a-Si<sub>0.44</sub>Sr<sub>0.36</sub>B<sub>0.2</sub>O<sub>1.54</sub> by ML-r2SCAN+rVV10 (remark: a learned potential made the glass) => density 3.24 g/cm³
GaAs0.375Sb0.625/In0.5Al0.1875Ga0.3125As on InP(110) by ML-HSE06 + spin-orbit coupling (remark: this method failed a lab check) => electron barrier from the first layer into the second -0.39 eV
amorphous SiO<sub>2</sub>–CoPb interface by ML-r2SCAN (remark: a learned potential made the glass; this method failed a lab check) => effective work function 3.96 eV
Sc (10-10)/1L-GaTe junction by ML-r2SCAN+rVV10 with HSE06 band edges (remark: this method failed a lab check) => electron barrier 1.24 eV
Ti2Pd (Cmcm), (021) surface by ML-r2SCAN => adsorption energy of H by r2SCAN -1.04 eV
Pr2La2I (P63/mmc) by ML-r2SCAN => energy of formation -0.50 eV/atom
Mo<sub>2</sub>B (001) (I4/mcm) on top of Gd<sub>2</sub>Ti<sub>2</sub>O<sub>7</sub> (110) (Fd-3m) by ML-r2SCAN+rVV10 with HSE06 band edges (remark: this method failed a lab check; 4f levels left out) => electron barrier 0.68 eV
RhPtIn<sub>2</sub>Y (#38) by ML-r2SCAN => phonon-limited resistivity at 300 K 24.5 μΩ cm
amorphous Y66H17C9N8 at 1.886 g/cm³ by ML-r2SCAN+rVV10 (remark: a learned potential made the glass) => formation energy -0.47 eV/atom
Mg<sub>2</sub>Ba<sub>8</sub>P (#2) by ML-r2SCAN+rVV10 => energy of formation -0.24 eV/atom
GaAuSiF<sub>6</sub> (#143) by ML-HSE06 => estimated band gap 2.02 eV
Pt (Fm-3m), dilute Ru solute by ML-r2SCAN => heat of solution from its element -0.08 eV
K (110) on top of Nb-terminated NbB<sub>2</sub> (0001) (aluminium diboride type) by ML-r2SCAN+rVV10 (remark: this method failed a lab check) => work of separation 1.15 J/m²
NbTiHf<sub>3</sub>N<sub>5</sub>(0 1 0) slab (#8) by ML-r2SCAN => work function 2.49 eV
monolayer PbI2 on Bi(0001) by ML-r2SCAN+rVV10 => unrelaxed work of separation 0.21 J/m²
Fm-3m HfO2(110) on Immm RbO(001) by ML-r2SCAN+rVV10 (remark: this method failed a lab check) => work of separation 0.28 J/m²
trigonal Ba7ThTa15MoO48 (P3, #143) by ML-r2SCAN => energy of formation -3.23 eV/atom
a-Hf<sub>0.78</sub>Sc<sub>0.15</sub>Si<sub>0.07</sub>O<sub>1.93</sub> by ML-r2SCAN+rVV10 (remark: a learned potential made the glass) => formation energy -3.69 eV/atom
Ba6PtAg3 (P21/c), (010) surface by ML-r2SCAN => work function 2.36 eV
Ru (0001) on top of ZnTiO<sub>3</sub> (10−14) (ilmenite type) by ML-r2SCAN+rVV10 with HSE06 band edges => electron barrier 1.54 eV
Ge<sub>4</sub>As<sub>2</sub>Te<sub>7</sub> (0001) (R-3m) grown on Rb<sub>2</sub>PtS<sub>2</sub> (001) (Immm) by ML-r2SCAN+rVV10 (remark: this method failed a lab check) => work of separation 0.37 J/m²
InCs<sub>5</sub>Cl<sub>8</sub> (#65) by ML-r2SCAN+U+rVV10 => hole mass 8.1 m_e
NiSi<sub>2</sub> (110)/1L-InSe junction by ML-r2SCAN+rVV10 with HSE06 band edges (remark: this method failed a lab check) => electron barrier 0.52 eV
amorphous Hf35H37C17Nb11 at 2.218 g/cm³ by ML-r2SCAN+rVV10 (remark: a learned potential made the glass) => Young's modulus 163 GPa
Fr<sub>4</sub>Sr<sub>3</sub>TePd<sub>4</sub>(1 0 2) slab (#129) by ML-r2SCAN => adsorption energy of OH by r2SCAN -1.53 eV
Ga<sub>5</sub>Ba<sub>6</sub>N(01-12) slab (#167) by ML-r2SCAN => surface energy 0.52 J/m2
a-Ge<sub>0.56</sub>Si<sub>0.03</sub>Sb<sub>0.04</sub>Se<sub>0.37</sub> by ML-r2SCAN+rVV10 (remark: a learned potential made the glass) => Young's modulus 42.7 GPa
TaON (100) (P2<sub>1</sub>/c) with a Ca<sub>3</sub>Ti<sub>2</sub>O<sub>7</sub> (100) (Cmc2<sub>1</sub>) overlayer by ML-r2SCAN+rVV10 with HSE06 band edges => valence offset (film less substrate) -0.19 eV
a-Ti<sub>0.49</sub>Hf<sub>0.42</sub>Pb<sub>0.09</sub>O<sub>1.91</sub> by ML-r2SCAN (remark: a learned potential made the glass) => static dielectric constant 24.2
MgP8O20 (P4/mnc) by ML-HSE06 => hole mass 4.3 m_e
amorphous SiO<sub>2</sub>–HfO<sub>2</sub> dielectric stack incorporating a layer of W–Ac–O with cation fractions of 75% W and 25% Ac by ML-r2SCAN (remark: a learned potential made the glass; this method failed a lab check; the HfO2 is largely crystalline) => threshold shift -0.352 V
AuCs<sub>5</sub>P<sub>2</sub> (#194), Ho<sub>Au</sub> defect, in the growth that favours it most by ML-r2SCAN with HSE06 band edges (remark: further charges may be stable) => formation energy with Fermi level in mid gap 2.93 eV